Estimated by a model fitted to DFT

ScAl3(110) (Pm-3m)/K2S3(100) (Cmc21) junction
functional: surrogate r2SCAN+rVV10
remark: this method failed a lab check: work of separation
interfacial work of separation: 1.84 J m-2

HoTl(111) (Pm-3m)/CeO2(110) (Fm-3m) junction
functional: surrogate r2SCAN+rVV10
remark: this method failed a lab check: work of separation
interfacial work of separation: 2.26 J m-2

Nb3Pt(110) (Pm-3n)/Ti(10-11) (P63/mmc) junction
functional: surrogate r2SCAN+rVV10
interfacial work of separation: 4.77 J m-2

MnIr(110) (P4/mmm)/AlSb(110) (F-43m) junction
functional: surrogate r2SCAN+rVV10
remark: this method failed a lab check: work of separation
interfacial work of separation: 2.59 J m-2